Estimates from a network trained on simulations for materials that may not exist.

- Br₆InK₂Rb (R3, rhombohedral): ML-HSE06 predicted band gap 4.15 eV
- HfBe9Hg3W2O18 (P2/m): ML-G0W0 with spin-orbit coupling predicted band gap 1.99 eV
- SnSi2N2 (Cmc21): ML-PBE0 predicted band gap 2.73 eV
- Mg<sub>6</sub>(PO<sub>3</sub>)(OH)<sub>7</sub>Br<sub>4</sub> (No. 4): ML-HSE06 predicted band gap 5.81 eV
- YGeNbO<sub>6</sub> (No. 14): ML-GW (G0W0@r²SCAN) predicted band gap 5.64 eV
- Ra<sub>3</sub>TcO<sub>6</sub> (No. 12): ML-HSE06 predicted band gap 1.27 eV
- CaY<sub>2</sub>HfO<sub>6</sub> (No. 1): ML-HSE06 predicted band gap 6.19 eV
- LaAc<sub>5</sub>P<sub>6</sub> (No. 12): ML-DD-RSH-CAM with spin-orbit coupling predicted band gap 0.26 eV
- BiInTe<sub>3</sub> (No. 11): ML-HSE06 predicted band gap 0.71 eV
- Sn<sub>4</sub>(PO<sub>4</sub>)<sub>3</sub> (No. 161): ML-HSE06 predicted band gap 0.09 eV
- RaCa<sub>2</sub>Te<sub>2</sub>Se (No. 63): ML-HSE06+D3 predicted band gap 2.26 eV
- KAg2AlF6 (R-3): ML-HSE06 predicted band gap 4.51 eV
- SiAs2H18C6O2F4 (P21/c): ML-HSE06 predicted band gap 6.59 eV
- ordered Sn<sub>0.75</sub>Ge<sub>0.25</sub>Se (No. 215): ML-HSE06 predicted band gap 0.73 eV
- CsNaSnF<sub>6</sub> (No. 149): ML-HSE06 predicted band gap 7.79 eV
- ordered Sr<sub>0.5</sub>Ca<sub>0.5</sub>Sb<sub>2</sub> (No. 6): ML-HSE06 predicted band gap 0.00 eV
- YNa<sub>35</sub>Se<sub>36</sub> (No. 156): ML-HSE06+D3 predicted band gap 1.76 eV
- CsNaSnSe<sub>3</sub> (No. 2): ML-HSE06 predicted band gap 2.57 eV
- PoSeO4 (C2): ML-HSE06 predicted band gap 4.00 eV
- K<sub>6</sub>CuSi<sub>2</sub>O<sub>8</sub> (No. 2): ML-HSE06 predicted band gap 3.86 eV
- BaBi<sub>2</sub>GeS<sub>6</sub> (No. 56): ML-HSE06 predicted band gap 2.45 eV
- Mg4Zn2As2S3 (C2): ML-G0W0 with spin-orbit coupling predicted band gap 2.85 eV
- NaMn<sub>3</sub>S<sub>6</sub> (No. 164): ML-HSE06 predicted band gap 0.00 eV
- Ra<sub>2</sub>La<sub>2</sub>VF<sub>14</sub> (No. 8): ML-HSE06 predicted band gap 3.61 eV